β-Ga₁.₅In₀.₅O₃/β-Al₁.₂₅In₀.₂₅Ga₀.₅O₃ heterojunction, (001) orientation, at the in-plane lattice constant of β-Al₀.₅In₀.₂₅Ga₁.₂₅O₃
functional: an ML model of a dielectric-dependent hybrid+SOC
remark: this method failed a lab check
VBO (β-In₀.₅Ga₁.₅O₃ relative to β-Al₁.₂₅In₀.₂₅Ga₀.₅O₃): 0.34 eV

Pb₀.₅Sr₀.₅SnO₃/Pb₀.₅Sr₀.₅HfO₃ heterojunction, (001) orientation, at the in-plane lattice constant of LaScO₃
functional: an ML model of a dielectric-dependent hybrid+SOC
remark: this method failed a lab check
VBO (Sr₀.₅Pb₀.₅SnO₃ relative to Sr₀.₅Pb₀.₅HfO₃): -0.35 eV

β-Ga₁.₅Al₀.₅O₃/β-In₀.₂₅Al₀.₇₅GaO₃ heterojunction, (010) orientation, at the in-plane lattice constant of β-AlGaO₃
functional: an ML model of a dielectric-dependent hybrid+SOC
remark: this method failed a lab check
VBO (β-Al₀.₅Ga₁.₅O₃ relative to β-Al₀.₇₅In₀.₂₅GaO₃): 0.02 eV

KTaO3/BaTi0.75Ge0.25O3 on Ba0.5Ca0.5HfO3(001)
functional: an ML model of a dielectric-dependent hybrid+SOC
remark: this method failed a lab check
VBO (KTaO₃ relative to BaTi₀.₇₅Ge₀.₂₅O₃): -0.17 eV

NaTaO₃/KNb₀.₅Ta₀.₅O₃ heterojunction, (001) orientation, at the in-plane lattice constant of KTaO₃
functional: an ML model of a dielectric-dependent hybrid+SOC
remark: this method failed a lab check
VBO (NaTaO₃ relative to KTa₀.₅Nb₀.₅O₃): -0.08 eV

PbZr0.25Ti0.75O3/BaTiO3 on AgNbO3(001)
functional: an ML model of a dielectric-dependent hybrid+SOC
remark: this method failed a lab check
VBO (PbZr₀.₂₅Ti₀.₇₅O₃ relative to BaTiO₃): 0.74 eV

β-Ga₀.₇₅Al₁.₂₅O₃/β-Sc₀.₂₅Lu₀.₅Ga₁.₂₅O₃ heterojunction, (2̄01) orientation, at the in-plane lattice constant of β-Ga₂O₃
functional: an ML model of a dielectric-dependent hybrid+SOC
remark: this method failed a lab check
VBO (β-Al₁.₂₅Ga₀.₇₅O₃ relative to β-Sc₀.₂₅Lu₀.₅Ga₁.₂₅O₃): -0.47 eV

BaZrO₃/Pb₀.₅Sr₀.₅HfO₃ heterojunction, (001) orientation, at the in-plane lattice constant of Sr₀.₅Pb₀.₅SnO₃
functional: an ML model of a dielectric-dependent hybrid+SOC
remark: this method failed a lab check
VBO (BaZrO₃ relative to Sr₀.₅Pb₀.₅HfO₃): -1.19 eV

PbSn₀.₇₅Hf₀.₂₅O₃/BaSnO₃ heterojunction, (001) orientation, at the in-plane lattice constant of Sr₀.₅Pb₀.₅HfO₃
functional: an ML model of a dielectric-dependent hybrid+SOC
remark: this method failed a lab check
VBO (PbHf₀.₂₅Sn₀.₇₅O₃ relative to BaSnO₃): 1.06 eV

Pb₀.₅Ca₀.₅HfO₃/Y₀.₅Bi₀.₅Sc₀.₇₅Lu₀.₂₅O₃ heterojunction, (001) orientation, at the in-plane lattice constant of LaInO₃
functional: an ML model of a dielectric-dependent hybrid+SOC
remark: this method failed a lab check
VBO (Ca₀.₅Pb₀.₅HfO₃ relative to Y₀.₅Bi₀.₅Sc₀.₇₅Lu₀.₂₅O₃): 0.11 eV

Pb₀.₅Ba₀.₅TiO₃/Sr₀.₅Ba₀.₅TiO₃ heterojunction, (001) orientation, at the in-plane lattice constant of GdScO₃
functional: an ML model of a dielectric-dependent hybrid+SOC
remark: this method failed a lab check
VBO (Ba₀.₅Pb₀.₅TiO₃ relative to Ba₀.₅Sr₀.₅TiO₃): 0.60 eV

LaSc₀.₇₅Ga₀.₂₅O₃/Sr₀.₅Ca₀.₅Zr₀.₇₅Ti₀.₂₅O₃ heterojunction, (001) orientation, at the in-plane lattice constant of SrTiO₃
functional: an ML model of a dielectric-dependent hybrid+SOC
remark: this method failed a lab check
VBO (LaGa₀.₂₅Sc₀.₇₅O₃ relative to Sr₀.₅Ca₀.₅Zr₀.₇₅Ti₀.₂₅O₃): 0.39 eV

β-Al₀.₅In₀.₂₅Ga₁.₂₅O₃/β-AlGaO₃ heterojunction, (010) orientation, at the in-plane lattice constant of β-Al₁.₂₅In₀.₅Ga₀.₂₅O₃
functional: an ML model of a dielectric-dependent hybrid+SOC
remark: this method failed a lab check
VBO (β-Al₀.₅In₀.₂₅Ga₁.₂₅O₃ relative to β-AlGaO₃): 0.10 eV

YLuO₃/CaTiO₃ heterojunction, (001) orientation, at the in-plane lattice constant of LaGa₀.₂₅In₀.₇₅O₃
functional: an ML model of a dielectric-dependent hybrid+SOC
remark: this method failed a lab check
VBO (YLuO₃ relative to CaTiO₃): 0.17 eV

Y₀.₅Bi₀.₅Al₀.₅Lu₀.₅O₃/AgNbO₃ heterojunction, (001) orientation, at the in-plane lattice constant of SrZrO₃
functional: an ML model of a dielectric-dependent hybrid+SOC
remark: this method failed a lab check
VBO (Y₀.₅Bi₀.₅Al₀.₅Lu₀.₅O₃ relative to AgNbO₃): -0.02 eV

β-Ga₂O₃/β-Ga₁.₇₅Al₀.₂₅O₃ heterojunction, (2̄01) orientation, at the in-plane lattice constant of β-AlGaO₃
functional: an ML model of a dielectric-dependent hybrid+SOC
remark: this method failed a lab check
VBO (β-Ga₂O₃ relative to β-Al₀.₂₅Ga₁.₇₅O₃): 0.03 eV

SrTi₀.₅Hf₀.₅O₃/AgSb₀.₇₅Nb₀.₂₅O₃ heterojunction, (001) orientation, at the in-plane lattice constant of SrTiO₃
functional: an ML model of a dielectric-dependent hybrid+SOC
remark: this method failed a lab check
VBO (SrHf₀.₅Ti₀.₅O₃ relative to AgNb₀.₂₅Sb₀.₇₅O₃): -0.70 eV

KTaO₃/NaNbO₃ heterojunction, (001) orientation, at the in-plane lattice constant of SrTiO₃
functional: an ML model of a dielectric-dependent hybrid+SOC
remark: this method failed a lab check
VBO (KTaO₃ relative to NaNbO₃): -0.09 eV

SrGeO₃/K₀.₅Na₀.₅Ta₀.₂₅Nb₀.₇₅O₃ heterojunction, (001) orientation, at the in-plane lattice constant of PbTiO₃
functional: an ML model of a dielectric-dependent hybrid+SOC
remark: this method failed a lab check
VBO (SrGeO₃ relative to K₀.₅Na₀.₅Ta₀.₂₅Nb₀.₇₅O₃): 0.24 eV

β-Ga₀.₅Al₁.₅O₃/β-AlGa₀.₇₅In₀.₂₅O₃ heterojunction, (010) orientation, at the in-plane lattice constant of β-Ga₂O₃
functional: an ML model of a dielectric-dependent hybrid+SOC
remark: this method failed a lab check
VBO (β-Al₁.₅Ga₀.₅O₃ relative to β-AlIn₀.₂₅Ga₀.₇₅O₃): -0.04 eV

β-In₀.₅Al₀.₅GaO₃/β-Ga₁.₅In₀.₅O₃ heterojunction, (010) orientation, at the in-plane lattice constant of β-Ga₂O₃
functional: an ML model of a dielectric-dependent hybrid+SOC
remark: this method failed a lab check
VBO (β-Al₀.₅In₀.₅GaO₃ relative to β-In₀.₅Ga₁.₅O₃): 0.17 eV

β-AlGaO3/β-Ga2O3 on β-In2O3(010)
functional: an ML model of a dielectric-dependent hybrid+SOC
remark: this method failed a lab check
VBO (β-AlGaO₃ relative to β-Ga₂O₃): -0.03 eV

PbSnO₃/AgNbO₃ heterojunction, (001) orientation, at the in-plane lattice constant of LaGaO₃
functional: an ML model of a dielectric-dependent hybrid+SOC
remark: this method failed a lab check
VBO (PbSnO₃ relative to AgNbO₃): -0.32 eV

BaTiO₃/PbTiO₃ heterojunction, (001) orientation, at the in-plane lattice constant of SrSnO₃
functional: an ML model of a dielectric-dependent hybrid+SOC
remark: this method failed a lab check
VBO (BaTiO₃ relative to PbTiO₃): -0.83 eV

β-Al₁.₂₅In₀.₅Ga₀.₂₅O₃/β-Ga₂O₃ heterojunction, (001) orientation, at the in-plane lattice constant of β-Al₁.₅In₀.₅O₃
functional: an ML model of a dielectric-dependent hybrid+SOC
remark: this method failed a lab check
VBO (β-Al₁.₂₅In₀.₅Ga₀.₂₅O₃ relative to β-Ga₂O₃): -0.13 eV

β-Al₁.₂₅In₀.₂₅Ga₀.₅O₃/β-Ga₁.₅Al₀.₅O₃ heterojunction, (010) orientation, at the in-plane lattice constant of β-Al₀.₂₅Ga₁.₇₅O₃
functional: an ML model of a dielectric-dependent hybrid+SOC
remark: this method failed a lab check
VBO (β-Al₁.₂₅In₀.₂₅Ga₀.₅O₃ relative to β-Al₀.₅Ga₁.₅O₃): -0.21 eV

Na₀.₅K₀.₅TaO₃/BaZrO₃ heterojunction, (001) orientation, at the in-plane lattice constant of BaSnO₃
functional: an ML model of a dielectric-dependent hybrid+SOC
remark: this method failed a lab check
VBO (K₀.₅Na₀.₅TaO₃ relative to BaZrO₃): 0.38 eV

β-Ga₂O₃/β-Ga₀.₅Al₁.₅O₃ heterojunction, (001) orientation, at the in-plane lattice constant of β-Al₀.₂₅In₀.₂₅Ga₁.₅O₃
functional: an ML model of a dielectric-dependent hybrid+SOC
remark: this method failed a lab check
VBO (β-Ga₂O₃ relative to β-Al₁.₅Ga₀.₅O₃): 0.28 eV

PbSnO3/KNbO3 on SrZr0.75Sn0.25O3(001)
functional: an ML model of a dielectric-dependent hybrid+SOC
remark: this method failed a lab check
VBO (PbSnO₃ relative to KNbO₃): 0.19 eV

PbTiO₃/KNbO₃ heterojunction, (001) orientation, at the in-plane lattice constant of Ca₀.₅Pb₀.₅Zr₀.₅Ge₀.₅O₃
functional: an ML model of a dielectric-dependent hybrid+SOC
remark: this method failed a lab check
VBO (PbTiO₃ relative to KNbO₃): 1.02 eV

Ag₀.₅K₀.₅TaO₃/PbTi₀.₅Hf₀.₅O₃ heterojunction, (001) orientation, at the in-plane lattice constant of NaSbO₃
functional: an ML model of a dielectric-dependent hybrid+SOC
remark: this method failed a lab check
VBO (K₀.₅Ag₀.₅TaO₃ relative to PbHf₀.₅Ti₀.₅O₃): -0.76 eV

Y₀.₅La₀.₅InO₃/Na₀.₅K₀.₅TaO₃ heterojunction, (001) orientation, at the in-plane lattice constant of SrTiO₃
functional: an ML model of a dielectric-dependent hybrid+SOC
remark: this method failed a lab check
VBO (La₀.₅Y₀.₅InO₃ relative to K₀.₅Na₀.₅TaO₃): 0.41 eV